Q: What does ML-r²SCAN give for a La$_5$ScAg$_4$(112) slab (space group P4/mmm)?
A: The workfunction is 2.95 eV.

Task: estimate the ML-r²SCAN result for Ce$_2$CuSbS$_5$ (space group Ima2).
Answer: hole mass 18.1 mₑ